Predictions of a model fitted to DFT for materials that may not exist (not calculations)

[ML-HSE06] ZnSnP14 (Pnma), substitutional Ge impurity at the P site (remark: further charges may be stable): E(+/0) - E_VBM = 0.27 eV
[ML-r²SCAN with HSE06 band edges] SrTi2O5 (Pnma), O self-interstitial (remark: further charges may be stable): E(+/0) - E_VBM = 1.24 eV
[ML-r²SCAN with HSE06 band edges] Al4V2MoO14 (I41/amd), O vacancy (remark: further charges may be stable): E(+/0) - E_VBM = 3.81 eV
[ML-DD-RSH-CAM] Zn2SnO4 (Imma), H interstitial defect (remark: further charges may be stable): E(+/0) - E_VBM = 4.27 eV
[ML-DD-RSH-CAM] CuAlTe2 (I-42d), Pd on Cu's site (remark: further charges may be stable): E(+/0) - E_VBM = 0.70 eV
[ML-HSE06] Al2Te5 (C2/m), substitutional Ge impurity at the Te site (remark: further charges may be stable): E(+/0) - E_VBM = 0.37 eV
[ML-r²SCAN+rVV10 with HSE06 band edges] ordered Cs1.5K1.5Sb (Fm-3m), Sb vacancy (remark: further charges may be stable): E(+/0) - E_VBM = 1.45 eV
[ML-DD-RSH-CAM] CsOH·3H2O (P21/c), substitutional Sr impurity at the Cs site (remark: further charges may be stable): E(+/0) - E_VBM = 8.59 eV
[ML-r²SCAN with HSE06 band edges] Li2Fe3N3 (P1), N self-interstitial (remark: further charges may be stable): E(+/0) - E_VBM = 0.59 eV
[ML-HSE06] NiBeO2 (R-3m), substitutional Fe impurity at the Ni site (remark: further charges may be stable): E(+/0) - E_VBM = 2.37 eV
[ML-HSE06] Mg2B24C (P-4n2), substitutional N impurity at the C site (remark: further charges may be stable): E(+/0) - E_VBM = 3.18 eV
[ML-r²SCAN with HSE06 band edges] Bi14O16(TeO4)5 (C2), substitutional B impurity at the O site (remark: further charges may be stable): E(+/0) - E_VBM = 2.38 eV